orthorhombic MnGa2Sr3 (Pnma) by ML-DFT-r2SCAN => plasma energy ħω_p 1.61 eV
RuO2(110) on a NdB6(111) substrate by ML-r2SCAN+rVV10 (remark: this method failed a lab check) => work of separation per unit area 2.45 J/m^2
cubic Sc7CaN8 (Fm-3m), (110) slab by ML-DFT-r2SCAN => E_surf 1.81 J/m^2
single-layer PdSe2 in contact with Td-WTe2 by ML-r2SCAN+rVV10 => unrelaxed work of separation W_sep 0.28 J/m^2
cubic As4SiO4Se4 (F-43m) by ML-DFT-r2SCAN => E_form -0.89 eV per atom
rhombohedral MoSnY6O14 (R-3) by ML-DFT-r2SCAN => isotopically pure average lattice thermal conductivity at 300 K (r2SCAN, BTE) 3.6 W m-1 K-1
monoclinic Ca2Si5N8 (Cc), C dopant on a N site, in the growth that favours it most by ML-r2SCAN with HSE06 band edges (remark: further charges may be stable) => energy of defect formation with the Fermi level at the gap centre 1.18 eV
monoclinic Sc2MgGe2Br4O16 (P2_1/c), O vacancy by ML-DD-RSH-CAM (remark: further charges may be stable) => (0/+) thermodynamic transition level above the valence band edge 3.01 eV
CuZn(110)/Al2SiO5(101) interface by ML-r2SCAN+rVV10 with HSE06 band edges => electron Schottky barrier 2.83 eV
cubic NbGaSr2O6 (P-43m) by ML-r2SCANh => static εr 31.7
tetragonal CoCeGe (P4/nmm), (001) slab by ML-DFT-r2SCAN => ΔE_H* (r2SCAN) -0.18 eV
hexagonal Ba3Ra3Ge2Ru2O14 (P6_222), neutral O vacancy, O-rich by ML-r2SCAN+U => E_f 3.37 eV
cubic titanium niobate (Pa-3) by ML-r2SCAN+U+rVV10 => static εr 33.9
BL Nb2CuTe4 by ML-r2SCAN+rVV10 (remark: this method failed a lab check) => separation energy per unit area 0.414 J/m^2
interface of AlxGa1−xAs (x = 0.3125) with In0.1875Al0.5Ga0.3125As grown on InP(001) by ML-HSE06 + SOC (remark: this method failed a lab check) => valence band discontinuity ΔEv (positive if higher in the first layer) 0.17 eV
Pr2OSe2 (P21/c) by ML-DD-RSH-CAM (remark: 4f levels left out) => predicted band gap 3.29 eV